Surrogate-model predictions

Crystal & Case & Theory & Remark & Result \\
\hline
Si & H–vacancy pair moving on the Si sublattice, singly positive & ML-estimated r²SCAN & - & migration barrier 1.43 eV \\
sapphire (Al2O3) & pair made of Be at an interstitial site and a Ta-on-Al substitution & estimated HSE & shallow levels aren't counted & (+4/+3) CTL above the VBM 3.95 eV \\
CdTe & migration of the N interstitial, doubly negative & estimated r²SCAN & - & migration barrier 1.1 eV \\
ferroelectric orthorhombic HfO2 & pair made of Cr at an interstitial site and an Ag-on-Hf substitution & ML-HSE & - & binding energy (positive means attraction) for neutral pair from neutral constituents 7.44 eV \\